Surrogate-model predictions

ML-predicted HSE06 hybrid DFT predicts that the Cu_{i}-Te_{O} associate in bixbyite In2O3 has an association energy (positive if bound) for Fermi level at the host's own trapped hole's level of -2.96 eV.
ML-predicted HSE06 hybrid DFT predicts that the Se–vacancy pair moving on the N sublattice in hexagonal BN (neutral) has a migration barrier of 5.95 eV.